Ba<sub>2</sub>TaN<sub>3</sub> (C2/c), N<sub>i</sub> / ML-r2SCAN with HSE06 band edges (remark: further charges may be stable) / transition level above valence band (0/-1) 1.9 eV
Ge<sub>2</sub>SiS<sub>4</sub> (P2<sub>1</sub>/c), S<sub>Si</sub> / ML-HSE (remark: further charges may be stable) / transition level above valence band (0/-1) 1.4 eV
HfSeS (P6<sub>3</sub>mc), Se<sub>Hf</sub> / ML-HSE (remark: further charges may be stable) / transition level above valence band (0/-1) 1.1 eV
Lu2O2S (P-3m1), S on Lu's site / ML-r2SCAN with HSE06 band edges (remark: further charges may be stable) / transition level above valence band (0/-1) 1.6 eV
RbMoS<sub>3</sub> (P2<sub>1</sub>/c), F<sub>S</sub> / ML-r2SCAN with HSE06 band edges (remark: further charges may be stable) / transition level above valence band (0/-1) 1.5 eV
Sr<sub>3</sub>AlP<sub>3</sub> (Cmce), Au<sub>Sr</sub> / ML-r2SCAN+rVV10 with HSE06 band edges (remark: further charges may be stable) / transition level above valence band (0/-1) 0.6 eV
GaAs (P6<sub>3</sub>mc), Fe<sub>Ga</sub> / ML-DD-RSH-CAM (remark: further charges may be stable) / transition level above valence band (0/-1) 0.5 eV
AgAlO<sub>2</sub> (R-3m), V<sub>Ag</sub> / ML-r2SCAN with HSE06 band edges (remark: further charges may be stable) / transition level above valence band (0/-1) 0.1 eV
LiTa3O8 (C2/c), interstitial H / ML-DD-RSH-CAM (remark: further charges may be stable) / transition level above valence band (0/-1) 5.7 eV
PdSeO<sub>4</sub> (C2/c), Cl<sub>O</sub> / ML-r2SCAN with HSE06 band edges (remark: further charges may be stable) / transition level above valence band (0/-1) 1.7 eV
LuVO<sub>4</sub> (I4<sub>1</sub>/a), Fe<sub>V</sub> / ML-HSE (remark: further charges may be stable) / transition level above valence band (0/-1) 1.7 eV
monoclinic Ba3OSeS (No. 11), native O interstitial (O_i) / ML-r2SCAN with HSE06 band edges (remark: further charges may be stable) / transition level above valence band (0/-1) 1.8 eV
SrSi7P10 (P1), Na on Sr's site / ML-HSE (remark: further charges may be stable) / transition level above valence band (0/-1) 0.4 eV
As<sub>2</sub>WO<sub>8</sub> (Cm), N<sub>O</sub> / ML-r2SCAN with HSE06 band edges (remark: further charges may be stable) / transition level above valence band (0/-1) 2.2 eV
ZnMo<sub>2</sub>O<sub>7</sub> (P2<sub>1</sub>), Nb<sub>Mo</sub> / ML-DD-RSH-CAM (remark: further charges may be stable) / transition level above valence band (0/-1) 3.6 eV
Bi<sub>2</sub>OS<sub>2</sub> (P4/nmm), Sn<sub>Bi</sub> / ML-HSE (remark: further charges may be stable) / transition level above valence band (0/-1) 0.6 eV
rooseveltite (BiAsO<sub>4</sub>), Co<sub>As</sub> / ML-r2SCAN with HSE06 band edges (remark: further charges may be stable) / transition level above valence band (0/-1) 1.5 eV
Li<sub>2</sub>ZnGe (F-43m), Co<sub>Li</sub> / ML-HSE (remark: further charges may be stable) / transition level above valence band (0/-1) 0.3 eV
Zn<sub>2</sub>SiO<sub>4</sub> (Pnma), N<sub>O</sub> / ML-HSE (remark: further charges may be stable) / transition level above valence band (0/-1) 3.0 eV
GaSb (P63mc), Mg on Ga's site / ML-r2SCAN+rVV10 with HSE06 band edges (remark: further charges may be stable) / transition level above valence band (0/-1) 0.0 eV
CaBe<sub>2</sub>As<sub>2</sub> (P-3m1), Ca<sub>As</sub> / ML-DD-RSH-CAM (remark: further charges may be stable) / transition level above valence band (0/-1) 0.9 eV
Ta<sub>9</sub>VO<sub>25</sub> (I-4), Si<sub>V</sub> / ML-DD-RSH-CAM (remark: further charges may be stable) / transition level above valence band (0/-1) 1.7 eV
BeS (F-43m), Cu on Be's site / ML-r2SCAN with HSE06 band edges (remark: further charges may be stable) / transition level above valence band (0/-1) 1.9 eV
MgSiO<sub>3</sub> orthopyroxene, Li<sub>Mg</sub> / ML-HSE (remark: further charges may be stable) / transition level above valence band (0/-1) 1.0 eV
ThSiS4 (I4mm), Th vacancy / ML-r2SCAN with HSE06 band edges (remark: further charges may be stable) / transition level above valence band (0/-1) 1.2 eV
Ca6HfO8 (Fm-3m), Nb on Hf's site / ML-r2SCAN with HSE06 band edges (remark: further charges may be stable) / transition level above valence band (0/-1) 5.1 eV
BaHf2O5 (Pnma), Hf vacancy / ML-r2SCAN with HSE06 band edges (remark: further charges may be stable) / transition level above valence band (0/-1) 1.7 eV
MgCdSi2As4 (I-4), As vacancy / ML-DD-RSH-CAM (remark: further charges may be stable) / transition level above valence band (0/-1) 0.8 eV
Ca<sub>4</sub>Ga<sub>2</sub>Te<sub>2</sub>Se<sub>5</sub> (P4/mbm), V<sub>Te</sub> / ML-r2SCAN+rVV10 with HSE06 band edges (remark: further charges may be stable) / transition level above valence band (0/-1) 1.7 eV
C<sub>10</sub>H<sub>8</sub>O<sub>4</sub>N<sub>6</sub> (P-1), Al<sub>C</sub> / ML-DD-RSH-CAM (remark: further charges may be stable) / transition level above valence band (0/-1) 3.0 eV
SrCuHg<sub>2</sub>F<sub>8</sub> (P-1), F<sub>i</sub> / ML-HSE (remark: further charges may be stable) / transition level above valence band (0/-1) 1.3 eV
CaVO2(TeO3)F (Pbca), interstitial F / ML-HSE (remark: further charges may be stable) / transition level above valence band (0/-1) 2.5 eV